These calculated values have been blurred a little, so none is exact.

Approximate r²SCAN puts the relative energy of the most stable configuration found at 4.41 Å separation (q = +1, closest pair set to zero) for the nitrogen-vacancy pair (NO–VO) in rutile germanium oxide (P42/mnm, #136) at about 0.83 eV.
Entry for the arsenic-indium pair (AsN–InGa) in GaN (gallium(III) nitride): approximate r²SCAN relative energy of the most stable configuration found at 4.54 Å separation (q = 0, closest pair set to zero) = -0.20 eV.
Here the relative energy of the most stable configuration found at 4.0 Å separation (q = 0, closest pair set to zero) for the aluminum-fluorine pair (AlSi–FO) in Si2N2O (disilicon dinitride oxide) (Cmc21, #36) is given by approximate r²SCAN as about 1.05 eV.
Modelling the chlorine-hafnium pair (ClO–HfAl) in alpha-aluminium oxide (R-3c, #167) with approximate r²SCAN, one finds that the relative energy of the most stable configuration found at 3.86 Å separation (q = +2, closest pair set to zero) is about -0.2 eV.
Approximate r²SCAN relative energy of the most stable configuration found at 4.23 Å separation (q = -3, closest pair set to zero) for C on O's site next to La on Zr's site in HfZrO4 (Pc, an ordered alloy): -0.4 eV.
Here the relative energy of the most stable configuration found at 4.94 Å separation (q = -1, closest pair set to zero) for the fluorine-strontium pair (FO–SrHf) in o-hafnium dioxide (Pca21, #29) is given by approximate r²SCAN as about 0.5 eV.
Note on the beryllium-sulfur pair (BeGa–SN) in GaN (gallium(III) nitride): relative energy of the most stable configuration found at 3.73 Å separation (q = 0, closest pair set to zero) with approximate r²SCAN is 0.96 eV.
Within the approximate r²SCAN approximation, the relative energy of the most stable configuration found at 3.92 Å separation (q = 0, closest pair set to zero) for the fluorine-indium pair (FO–InHf) in monoclinic hafnium dioxide takes the value 0.38 eV.
For the oxygen-titanium pair (ON–TiAl) in AlN (aluminium nitride), the relative energy of the most stable configuration found at 3.08 Å separation (q = +2, closest pair set to zero) expected from approximate r²SCAN is -0.24 eV.
The entry for the yttrium-vacancy pair (YAl–VO) in α-aluminium oxide (R-3c, #167) records the approximate r²SCAN relative energy of the most stable configuration found at 3.22 Å separation (q = +2, closest pair set to zero) as about 1.24 eV.
For reference, the approximate r²SCAN relative energy of the most stable configuration found at 4.34 Å separation (q = +1, closest pair set to zero) for the fluorine-titanium pair (FO–TiHf) in HfO2 (hafnium dioxide) (Pca21, #29) is about 0.38 eV.
For the carbon-titanium pair (CN–TiAl) in AlN (aluminium nitride), the relative energy of the most stable configuration found at 3.64 Å separation (q = 0, closest pair set to zero) at the approximate r²SCAN level of theory is about 0.65 eV.
Note that the approximate r²SCAN relative energy of the most stable configuration found at 4.7 Å separation (q = 0, closest pair set to zero) for Mg on Ga's site next to S on As's site in zinc-blende GaAs (F-43m) is 0.81 eV.
